PrRhSe3 in Pnma, (101) surface by ML-r2SCAN+rVV10 (remark: 4f levels left out) -> E_vac − E_VBM 5.13 eV
Na3Ca2PaTe6 in C2/m, monoclinic by ML-r2SCAN+rVV10 -> ΔEf -1.40 eV per atom
BaIn2O4 in P63/mmc, (21-30) surface by ML-r2SCAN -> E_vac − E_VBM 4.73 eV
LiMgTaO4·H2O in Pna21, (010) surface, from the bulk band edges by ML-HSE06 -> E_vac − E_VBM 7.27 eV
amorphous WO3–Al2O3–ZnO–MgO (49.4 mol% WO3, 17.6 mol% Al2O3, 24.7 mol% ZnO, 8.2 mol% MgO) by ML-r2SCAN (remark: a learned potential made the glass) -> static relative permittivity 9.6
amorphous Ge16Sb12P36Te36 (at.%) by ML-r2SCAN with HSE06's shift (remark: a learned potential made the glass; this method failed a lab check) -> predicted Eg (Tauc) 0.49 eV
CdGeN2 in I-42d, tetragonal, N vacancy defect by ML-DD-RSH-CAM (remark: further charges may be stable) -> transition level ε(+1/0) measured from the VBM 2.27 eV
P4O6 in Fd-3m, cubic by ML-evGW0 -> predicted band gap Eg 7.64 eV
amorphous TiO2–Al2O3–HfO2 (53 mol% TiO2, 20.5 mol% Al2O3, 26.5 mol% HfO2) by ML-r2SCAN with HSE06's shift (remark: a learned potential made the glass; this method failed a lab check) -> predicted Eg (Tauc) 4.23 eV
SrO in P63/mmc, hexagonal, neutral Sr vacancy defect, Sr-rich growth conditions by ML-r2SCAN -> E_f 7.61 eV
bcc V, dilute Pt solute by ML-r2SCAN -> impurity solution energy relative to its pure element -2.25 eV
Sc3AgO in Pmmm, orthorhombic by ML-r2SCAN -> predicted band gap Eg 0.00 eV